# Approximate values from a learned model for real and hypothetical materials (not simulated directly)

Compound & Space group & Functional & Remark & Result \\
\hline
Sr3Te2O9 & P63/mmc & ML-r²SCAN & - & Poisson ratio 0.34 \\
Hf5Si3 on InP(001) & - & ML-r²SCAN with HSE06 band edges & this method failed a lab check & hole barrier 1.0 eV \\